Calculated results with some random noise added

Compound & Space group & System & Theory & Remark & Result \\
\hline
HfZrO4 & Pc & La_Zr-V_O complex, an ordered alloy & approximate HSE06 & - & complex binding energy with E_F at the conduction band's bottom 0.52 eV \\
alpha-quartz SiO2 & P3221 & Hf in place of one Si atom beside Ga in place of one Si atom & approximate HSE06 & Ga_Si–Hf_Si(0) has rearranged away from the named sites; Ga_Si–Hf_Si(-1) is lower with its parts further apart & location of ε(0/-1) above the valence band edge 1.5 eV \\
wurtzite GaN & - & F_N-In_Ga complex & approximate HSE06 & - & thermodynamic +2/0 level above the valence band 2.14 eV \\
HfSiO4 & I41/amd & nearest-neighbour pair of substitutional Al on the Si site and La on the Hf sublattice & approximate HSE06 & Al_Si–La_Hf can rearrange into a lower defect & association energy for Al_Si(0) + La_Hf(0) → Al_Si–La_Hf(0) 0.04 eV \\
ZB GaAs & - & substitutional Cu on the Ga sublattice paired with O at an As site & approximate HSE06 & - & binding energy in the neutral charge state 2.39 eV \\
monoclinic HfO2 & P21/c & Lu on Hf's site next to Ta on Hf's site & approximate HSE06 & - & energy released by the reaction Lu_Hf(-1) + Ta_Hf(-1) → Lu_Hf–Ta_Hf(-2) -0.32 eV \\
InGaZnO4 & P2/m & substitutional aluminum on the zinc sublattice paired with tin substituting for gallium, an ordered alloy & approximate HSE06 & - & binding energy (positive if they attract) (Fermi level at the valence band's top) -0.4 eV \\
beta-Ga2O3 & C2/m & complex of Ge in place of one Ga atom and Mg replacing a Ga atom & approximate HSE06 & - & +1/0 level, VBM-referenced 0.23 eV \\
alpha-Al2O3 & R-3c & Ge on the Al site beside Ca replacing an Al atom & approximate HSE06 & some electrons of Ca_Al–Ge_Al(-4) may be the host's own; some electrons of Ge_Al(-3) may be the host's own & binding energy (positive if they attract) (Ca_Al(-1) + Ge_Al(-3) → Ca_Al–Ge_Al(-4)) -0.99 eV \\
3C-SiC & - & V_Si vacancy & approximate HSE06 & v_Si(+1) can rearrange into a lower defect; v_Si can rearrange into a lower defect & +1/0 thermodynamic level below the CBM 1.98 eV \\
diamond cubic Si & Fd-3m & Sb occupying one Si site immediately neighbouring a single Ge atom replacing Si & approximate HSE06 & - & binding energy when E_F lies at mid-gap 0.01 eV \\
bulk 2H-MoS2 & - & substitutional titanium on the molybdenum sublattice beside selenium at a sulfur site & approximate HSE06 & - & -1/-2 charge-state transition energy above the VBM 0.13 eV \\